Machine-learning estimates, not calculations

Compound & Functional & Remark & Work of separation W$_{sep}$ [J m-2] \\
\hline
zirconium(0001) on a lithium fluoride (001) (rock salt type) substrate & estimated r²SCAN+rVV10 & this method failed a lab check: a work of adhesion's change between two substrates & 0.54 \\
Fm-3m ZrN(100) on Fd-3m YPt2(111) & estimated r²SCAN+rVV10 & - & 2.63 \\
Al3Sc(111) on Mo-ended SrMoO3(001) (cubic perovskite structure) & estimated r²SCAN+rVV10 & this method has passed no lab check, and failed one on pairs that react & 2.23 \\
Ibam SiSe2(010) on Fm-3m KH(100) & estimated r²SCAN+rVV10 & - & 0.2 \\
iridium oxide (110) grown on Ti$_{3}$AlN(110) & estimated r²SCAN+rVV10 & - & 5.91 \\
yttrium scandate (001) grown on zirconium oxysulfide (110) & estimated r²SCAN+rVV10 & - & 2.06 \\
R-3m KErTe2(0001) on Pnma Sn2S3(001) & estimated r²SCAN+rVV10 & - & 0.38 \\
Fm-3m ScSb(100) on Fm-3m K2Te(111) & estimated r²SCAN+rVV10 & this method failed a lab check: work of separation & 0.26 \\
tantalum diantimonide (001) grown on LaNi$_{2}$(111) & estimated r²SCAN+rVV10 & - & 2.48 \\
PbTi$_{3}$O$_{7}$(100) grown on copper(I) chloride (110) & estimated r²SCAN+rVV10 & - & 0.55 \\
LuMg(111) grown on ruthenium(10$\bar{1}$0) & estimated r²SCAN+rVV10 & - & 4.08 \\
tantalum diboride (10$\bar{1}$1) grown on lead selenide (111) & estimated r²SCAN+rVV10 & this method failed a lab check: work of separation & 0.64 \\